Approximate values: calculated results with some random noise added.

Entry for a Hf–Mg defect pair (HfSi–MgSi) in α-quartz SiO2 (remark: the host may rearrange around Hf_Si–Mg_Si(0); the host may rearrange around Mg_Si(0)): approximate HSE binding energy (positive if they attract) (between neutral defects) = 1.53 eV.
We consider the 2D heterostructure MoSi2N4/platinum ditelluride, for which the approximate r²SCAN+rVV10 with HSE06 band edges electron barrier from the lower sheet into the upper is about 0.2 eV.
In the case of a H–O defect pair (H_i–O_i) in HfO2 (#29), the transition level below conduction band (+1/-1) from approximate HSE is 3.93 eV.
Approximate r²SCAN+rVV10 with HSE06 band edges puts the electron barrier for P213 PtAl(100) on Fm-3m GeTe(100) (remark: this method failed a lab check: a barrier's change between two metals on one substrate) at about 0.41 eV.
Evaluating the segregation energy (from the interior of GaN) for phosphorus occupying the nitrogen site at the boundary between the AlN layer and the underlying GaN(0001) (2.85×10¹⁴/cm²) with approximate r²SCAN gives -0.09 eV.
Our approximate HSE06 (Ansatz, unrelaxed) estimate of the shift of the electron barrier for sample 1 of the contact of amorphous Co0.50Si0.50 on silicon with Si replaced by P at plane 5, site 1 (4 Si neighbours) is -1.2 eV.
According to approximate r²SCAN, the segregation energy per defect for a (21-30) ruthenium grain boundary with oxygen atoms occupying interstices 1 and 2 equals -2.34 eV.
Method: approximate r²SCAN+rVV10 with HSE06 band edges; property: electron barrier; structure: a film of niobium(110) on RbNdS2(10-14) (remark: this method failed a lab check: a barrier's change between two metals on one substrate; 4f levels left out); value: about 0.28 eV.
